Machine-learning estimates for real and hypothetical materials (not first-principles results)

ML-r2SCAN+rVV10 with HSE06 band edges gives a film of MgGeP₂ (001) (I4̄2d) on Cd₂GeAs₄ (001) (Pnma) a hole barrier from MgGeP₂ into Cd₂GeAs₄ of -0.65 eV. ML-r2SCAN+rVV10 with HSE06 band edges gives a film of KAuO₂ (010) (Pmmm) on BP (100) (F4̄3m), fit 2 a hole barrier from KAuO₂ into BP of 0.12 eV. ML-r2SCAN+rVV10 with HSE06 band edges predicts that a film of GaP (110) (F4̄3m) on BeSe (100) (F4̄3m) has a hole barrier from GaP into BeSe of 0.42 eV. ML-r2SCAN+rVV10 with HSE06 band edges predicts that a film of MoTe₂ (0001) (P6₃/mmc) on BaAgSb (101̄2) (P6₃/mmc) has a hole barrier from MoTe₂ into BaAgSb of -1.13 eV. ML-r2SCAN+rVV10 with HSE06 band edges gives a film of K₂Te (111) (Fm3̄m) on MgSiAs₂ (100) (I4̄2d) a hole barrier from K₂Te into MgSiAs₂ of -0.39 eV. ML-r2SCAN+rVV10 with HSE06 band edges predicts that Pmn21 Cu2MgSiS4(110) on F-43m InP(111)A, fit 3 has a hole barrier from Cu₂MgSiS₄ into InP of -0.53 eV. ML-r2SCAN+rVV10 with HSE06 band edges gives Pnma SnS(100) on P-6m2 GaSe(0001) a hole barrier from SnS into GaSe of 0.76 eV. ML-r2SCAN+rVV10 with HSE06 band edges gives a film of CdF₂ (111) (Fm3̄m) on CuGaSe₂ (101) (I4̄2d) a hole barrier from CdF₂ into CuGaSe₂ of -4.20 eV.